Crystal  Symmetry  System  Method  Remark  Transition level above valence band (+1/0) [eV]
GaAgSeS  I212121, orthorhombic  S-on-Se antisite  ML-HSE06  further charges may be stable  0.01
Ta2Mg3O8  R-3m, rhombohedral  O interstitial  ML-r2SCAN with HSE06 band edges  further charges may be stable  1.20
ZrTeO4  I41/a, tetragonal  F atom occupying an O lattice site  ML-HSE06  further charges may be stable  2.87
MoErO4F  P21/c, monoclinic  Mn atom occupying a Mo lattice site  ML-HSE06  further charges may be stable; 4f levels left out  1.10